# Machine-learning estimates for known or invented materials (not simulated directly)

GaBS3 (C2/m); ML-r2SCAN+rVV10; elastic tensor component C13 15 GPa
Sr14Hf3Ge15Te21 (Pm); ML-DFT (r2SCAN); ε″ (interband, 0.75 eV) 3.50
tantalum oxynitride (P1); ML-r2SCAN + SOC; energy separation of the spin-split conduction bands 14.7 meV
MgZnO2 (Pmc21), (110) surface, from the bulk band edges; ML-r2SCAN+rVV10; CBM depth below vacuum 3.48 eV
Mn3PtBi (R-3m); ML-DFT (r2SCAN); cohesive energy 3.78 eV per atom
C12H8Ag2NiN8 (C2/c); ML-r2SCAN+rVV10 shifted to the HSE06 gap; long-wavelength refractive index 1.86
Ag7O2 (Pmmn); ML-DFT (r2SCAN); mean atomic volume 15.2 Å³ per atom
TiN(001)–Mo-terminated SrMoO3(001) interface; ML-r2SCAN+rVV10 (remark: this method failed a lab check); equilibrium wetting angle θeq 79 deg
Ti8Zn5Co4Sn15 (Pbam); ML-DFT (r2SCAN); spin-orbit-corrected cohesive energy E_coh 3.57 eV per atom
VPt9In2 (P4/mmm); ML-DFT (r2SCAN); reflectivity (450 nm) 63.0 %
Mg4InGaSnAu4 (C2/m); ML-DFT (r2SCAN); vF,rms 8.5 ×10⁵ m/s
nickel dinitrate (C2/c); ML-r2SCAN+U; predicted volume deformation potential of the minimum direct band gap -0.06 eV
MgAuFeO4 (P4122); ML-DFT (r2SCAN); θCW -391 K
La2Pd3CuGa4 (P-4m2); ML-DFT (r2SCAN); Debye temp. 176 K
Mg4InPSe4 (P63/mmc); ML-hybrid DFT (HSE06); refractive index 2.59
Sr2Ca4YGaRh4 (R-3m); ML-DFT (r2SCAN); Poisson's ratio σ 0.335
SrPd2Ga9 (P6/mmm); ML-DFT (r2SCAN); reflectivity (450 nm) 69.8 %
BaTiN2 (P63/mmc); ML-hybrid DFT (HSE06); predicted min. direct gap (incl. SOC) 1.40 eV
Sr9As2Te6 (Cmcm); ML-hybrid DFT (HSE06); predicted minimum direct band gap 1.64 eV
Mg2TeSe (Pa-3); ML-r2SCAN+rVV10 and r2SCAN; electron polaron effective mass 0.257 m_e
Sr2La9Mg8Ru3O31 (P21/c); ML-DFT (r2SCAN); upper limit of the phonon spectrum 730 cm-1
Re2O5(SO4)2 (Pba2); ML-r2SCAN+rVV10; elastic tensor component C66 20.0 GPa
film of hexagonal ZnS(10-10) [4H polytype] on monoclinic HfSe3(001); ML-r2SCAN+rVV10; interfacial dipole shift 0.51 eV
C13H13IVN2Se3 (P-1); ML-r2SCAN+rVV10 shifted to the HSE06 gap; long-wavelength refractive index 1.94